Wherever a method is named below, the value is a machine-learned estimate of what it would give, not a calculation or measurement. Some random noise has been added.

We consider an interstitial W atom paired with Li on a host lattice site at nearest-neighbour distance in Si (Fd-3m), for which the surrogate HSE06 complex binding energy (sum of the two neutral formation energies minus that of the neutral pair) is 2.3 eV.
For reference, the surrogate HSE06 pair binding strength (energy by which the neutral pair lies below its separate neutral constituents) for the 1NN complex of one Pt atom in place of a host Ge atom with substitutional Ag in Ge (Fd-3m) is -0.2 eV.
Going by surrogate HSE06, the binding energy (neutral pair relative to its separate neutral parts, positive if bound) for silicon with substitutional Na on the Si site sitting right next to Al at an interstitial site should be 4.76 eV.
In this work, the interstitial trapping energy for the O interstitial trapped by the SbV complex in silicon (remark: all defects neutral) at the surrogate HSE06 level is 1.9 eV.
With the surrogate HSE06 functional, the binding energy for SiGe (F-43m) containing the B-on-Si substitution and interstitial Pd as nearest neighbours (remark: all defects neutral) works out to about 1.2 eV.
The entry for the first-neighbour pair formed by Pt on a host lattice site and substitutional Na on the Ge site in germanium records the surrogate HSE06 pairing energy (isolated neutral defects minus neutral pair, positive if bound) as 1.3 eV.
When the Sb3V complex in silicon with a single W interstitial attached (remark: all defects neutral) is treated with surrogate HSE06, the binding energy of the added interstitial is 1.84 eV.
In surrogate HSE06, the total cluster binding energy associated with a vacancy decorated with three Mg and one Te on adjacent substitutional sites in Ge (Fd-3m) (remark: all defects neutral) is 5.6 eV.
For the pair stabilization energy (energy saved by combining two neutral defects into a neutral complex) of the Mo interstitial in the first coordination shell of one Pd atom in an interstitial position in Ge, surrogate HSE06 yields about 1.0 eV.
With surrogate HSE06, the neutral-state binding energy for Mn at a site normally held by Si adjacent to interstitial F in SiGe is about 1.40 eV.
At the surrogate HSE06 level, the interstitial binding energy (relative to the existing neutral cluster and a distant neutral interstitial, positive if bound) for the defect in Si made by adding the Ta_i defect to the vacancy-dopant cluster Al3V is about 2.36 eV.
We consider a pair of adjacent defects in silicon comprising substitutional Cd and Sb on a host lattice site, for which the surrogate HSE06 binding energy (cost of moving the two defects far apart, all species neutral) is 1.53 eV.
Note on a pair of adjacent defects in SiGe, ordered as zinc blende (the real alloy is random) comprising an extra Zr atom between lattice sites and an extra Na atom between lattice sites: neutral binding energy (referenced to the two isolated neutral defects, positive if pairing is favoured) with surrogate HSE06 is 1.2 eV.
Entry for Ta at an interstitial site paired with Nb occupying one Ge site at nearest-neighbour distance in SiGe, ordered as zinc blende (the real alloy is random): surrogate HSE06 complex binding energy (sum of the two neutral formation energies minus that of the neutral pair) = 1.20 eV.
For the neutral binding energy (referenced to the two isolated neutral defects, positive if pairing is favoured) for the nearest-neighbour pair of C on the Ge sublattice and a single N atom replacing Ge in germanium, the surrogate HSE06 value is about 0.8 eV.
The incremental interstitial binding energy obtained with surrogate HSE06 for the defect in silicon made by adding an extra Ru atom between lattice sites to a monovacancy with three In substituted in its first shell (remark: all defects neutral) is 1.9 eV.
When one Y atom in place of a host Si atom in the first coordination shell of vanadium substituting for Si in Si (Fd-3m) (remark: all defects neutral) is treated with surrogate HSE06, the defect-defect binding energy is 3.5 eV.
Estimated defect-defect binding energy for Pd substituting for Ge immediately neighbouring Al at a site normally held by Si in SiGe (remark: all defects neutral) (surrogate HSE06): about 0.9 eV.
